These calculated values have been blurred a little, so none is exact

HfZrO4 in Pc, extra H atom between lattice sites as a nearest neighbour of Ti at a site normally held by Hf, an ordered alloy by approximate HSE06 -> transition level above valence band (-2/-3) 5.4 eV
crystalline InGaZnO4, with Ga and Zn ordered in rows, lithium on the zinc site by approximate HSE06 -> transition level above valence band (+1/0) 0.01 eV